Surrogate-model predictions

Formula, Method, Remark, Result
trigonal AgScSe2(10-14) on top of tetragonal Sr2ZnN2(001), ML-predicted r2SCAN+rVV10, -, interface separation energy 1.1 J/m^2
trigonal TiTe2(0001) on top of tetragonal ZrO2(101), ML-predicted r2SCAN+rVV10, this method failed a lab check: work of separation, interface separation energy 0.5 J/m^2
cubic Mo3Ga(100) on top of cubic ScAl3(110), ML-predicted r2SCAN+rVV10, -, interface separation energy 3.5 J/m^2
Pd(001)/W-terminated WC(0001) interface, ML-predicted r2SCAN+rVV10, "this method has passed no lab check, and failed one on pairs that react", work of interfacial separation per unit area 5.5 J/m^2
hexagonal WC(10-11) on top of cubic SiGe(110), ML-predicted r2SCAN+rVV10, this method failed a lab check: work of separation, interface separation energy 3.2 J/m^2
orthorhombic BiVO4(010) on top of ε-ZnO2H2(001), ML-predicted r2SCAN+rVV10, -, interface separation energy 1.1 J/m^2
Fm-3m LaS(100) on P21/c Ag2SiS3(001), ML-predicted r2SCAN+rVV10, this method failed a lab check: work of separation, interface separation energy 0.8 J/m^2
cubic RbBr(110) on top of cubic Rb2PtCl6(110), ML-predicted r2SCAN+rVV10, -, interface separation energy 0.4 J/m^2